CdS(100) (F-43m)/Ca4As2O(101) (I4/mmm) interface, lattice match 3; ML-r2SCAN+rVV10 with HSE06 band edges; valence-band edge of the film above that of the substrate -1.37 eV
interface of ZnO with Mg0.3125Cd0.125Zn0.5625O, (10−10) orientation, at the in-plane lattice constant of Al0.1875Ga0.8125N; ML-HSE06 + spin-orbit coupling (remark: this method failed a lab check); conduction-band edge of the second layer above that of the first layer 0.06 eV
CsUS2(SeS3)Cl (011) surface (P21/c), from the bulk band edges; ML-HSE; ionization potential (IP) 5.98 eV
monolayer WS2 on a Sc(10-10) electrode; ML-r2SCAN+rVV10; energy per unit area to separate the interface into unrelaxed slabs 2.11 J m-2
MgSn2F6 (C2/c); ML-HSE; electronic part of the relative permittivity (εel) 2.81
Sb2SeS6 (P-31m); ML-r2SCAN and r2SCAN+rVV10; static dielectric constant κ 30.5
Co4O3Br5 (Cmcm), calculated at 300 K; ML-r2SCAN+U; lattice thermal conductivity without isotope scattering 3.4 W/mK
Sc4SbSeI4 (113) surface (P42/nnm); ML-RPBE; RPBE-calculated hydrogen adsorption energy ΔE_H* -0.06 eV
film of Cu2CdSiTe4(001) (I-42m) on K2O(111) (Fm-3m); ML-r2SCAN+rVV10 (remark: this method failed a lab check); interface separation energy 0.56 J m-2
Cu2MgSnSe3S (Cm), cadmium substitutional on copper (Cd_Cu); ML-HSE (remark: further charges may be stable); donor level (+1/0) above Ev 1.06 eV
Rb4MgCdPb2 (C2/m); ML-r²SCAN; effective hole mass 1.18 m_e
Y2Te (Pnma), (100) surface; ML-r2SCAN+rVV10; surface energy σ 0.98 J m-2
Ba4Zn3V(P2O7)4 (P1); ML-r2SCAN+U; bulk modulus B 60 GPa
Rh(001)/WSi-terminated W5Si3(110); ML-r2SCAN+rVV10 (remark: this method failed a lab check); work of interfacial separation per unit area 5.71 J m-2
InAs0.5625P0.4375/AlAs0.6875Sb0.3125 on InP(001); ML-HSE06 + spin-orbit coupling (remark: this method failed a lab check); valence-band edge of the first layer above that of the second layer 0.01 eV
Ge55Si6P11S28 glass (at.%); ML-r2SCAN+rVV10 (remark: a learned potential made the glass); ΔE_form -0.05 eV atom⁻¹
Sn4PtCu3 (Pmm2); ML-r²SCAN; shear modulus G 34.3 GPa
(In2O3)0.724(Nb2O5)0.181(ZnO)0.095 glass; ML-r2SCAN+rVV10 (remark: a learned potential made the glass); density 6.43 g/cm3
Li4Al4ZnAu3 (Pc); ML-r²SCAN; formation energy -0.48 eV atom⁻¹
MgWO4 (C2); ML-r²SCAN; electronic part of the relative permittivity (εel) 4.05
Sc2PdZn (P4/mmm); ML-r²SCAN; ρ(300 K) 20.1 μΩ cm
P63/mcm Zr5Al3C(10-10) on Pm-3m CsBr(110), fit 2; ML-r2SCAN+rVV10 with HSE06 band edges (remark: this method failed a lab check); ΦBn 1.59 eV
Sr3Mg2Ge2N6 (C2/c); ML-HSE; predicted energy gap 3.08 eV
PdSn on InAlAs2(001); ML-r²SCAN; specific interface energy γi 0.84 J m-2
a-Hf0.5Si0.5O1.45N0.36/monolayer MoTe2; ML-r2SCAN with hybrid band edges (remark: a learned potential made the glass; this method failed a lab check); conduction band offset (CBO, barrier for electrons) 1.62 eV
CsNTeO3F4 (P-1); ML-HSE; static dielectric constant κ 6.40
MgZn3O4 (I-42m); ML-HSE; predicted energy gap 3.11 eV
Ca2Pd12Ge7 (P-3); ML-r²SCAN; predicted energy gap 0.00 eV
Ca4LaBi4SbO14 (R3); ML-HSE; electronic part of the relative permittivity (εel) 4.35
InAs0.875Sb0.125/In0.75Ga0.25P on InP(001); ML-HSE06 + spin-orbit coupling (remark: this method failed a lab check); valence-band edge of the first layer above that of the second layer 0.68 eV
Y5Se3 (P63/mcm); ML-HSE; predicted energy gap 0.00 eV
Si0.69Sc0.24Ti0.07O1.716N0.11 glass; ML-HSE (remark: a learned potential made the glass); predicted E_gap (incl. tail states) 4.33 eV